Machine-learning estimates, not calculations

With ML-estimated r²SCAN+rVV10, we obtain for K3AuO (110) on top of TiO2 (101) [I4_1/amd] an ideal work of separation (W_sep) of 0.77 J m⁻².

Calculations on Ce(001) on PtCoO2(01−12) (delafossite structure) with ML-estimated r²SCAN+rVV10 (remark: this method has passed no lab check, and failed one on pairs that react) yield a separation work of 3.92 J m⁻².

Calculations on CuPd(110) on Mo-ended Mo2B(001) (CuAl2 structure) with ML-estimated r²SCAN+rVV10 (remark: this method has passed no lab check, and failed one on pairs that react) yield a separation work of 4.42 J m⁻².

With ML-estimated r²SCAN+rVV10, we obtain for Rh (111) on top of Cu2GeTe3 (101) an ideal work of separation (W_sep) of 2.46 J m⁻².

Calculations on Sb2Se3 (100) on top of AgAlO2 (10-10) with ML-estimated r²SCAN+rVV10 yield an ideal work of separation (W_sep) of 0.35 J m⁻².

With ML-estimated r²SCAN+rVV10, we obtain for Sn (110) on top of WTe2 (001) an ideal work of separation (W_sep) of 0.39 J m⁻².

With ML-estimated r²SCAN+rVV10, we obtain for Sc(0001) on Pd2Si(11−21) (Fe2P structure) (remark: this method has passed no lab check, and failed one on pairs that react) a separation work of 3.73 J m⁻².

With ML-estimated r²SCAN+rVV10, we obtain for Ti2InN (0001) on top of Zr (10-11) an ideal work of separation (W_sep) of 3.86 J m⁻².

With ML-estimated r²SCAN+rVV10, we obtain for Ta2C (10-10) on top of WB2 (10-12) an ideal work of separation (W_sep) of 5.33 J m⁻².

Calculations on AgCl (100) on top of Ga2Se3 (010) with ML-estimated r²SCAN+rVV10 yield an ideal work of separation (W_sep) of 0.68 J m⁻².

Calculations on Ti3AlC (100) on top of Mo3Si (100) with ML-estimated r²SCAN+rVV10 yield an ideal work of separation (W_sep) of 3.86 J m⁻².

Calculations on Lu (0001) on top of NbRu (101) with ML-estimated r²SCAN+rVV10 yield an ideal work of separation (W_sep) of 3.84 J m⁻².

With ML-estimated r²SCAN+rVV10, we obtain for AuSn (0001) on top of Ag5SbS4 (110) (remark: this method failed a lab check: work of separation) an ideal work of separation (W_sep) of 1.23 J m⁻².

Calculations on I4/mmm Y2BiO2(103) on P63/mmc AuSn(0001) with ML-estimated r²SCAN+rVV10 yield an ideal work of separation (W_sep) of 1.27 J m⁻².

With ML-estimated r²SCAN+rVV10, we obtain for PtSi (100) on top of ZnAs (010) (remark: this method failed a lab check: work of separation) an ideal work of separation (W_sep) of 1.76 J m⁻².

Calculations on Pnnm CuSe2(010) on I4/mmm TiAl3(001) with ML-estimated r²SCAN+rVV10 yield an ideal work of separation (W_sep) of 2.93 J m⁻².